Learned estimates of DFT results for materials that may not exist

Within ML-r²SCAN, KGaCl4 (potassium tetrachlorogallate) (Pnma, No. 62) is found to have a vibrational free energy (1000 K) of -461 meV/atom.
NiCu5TiSc2O12 (P-1, No. 2) was studied in ML-r2SCAN+U, where its largest atomic moment equals 1.46 μB.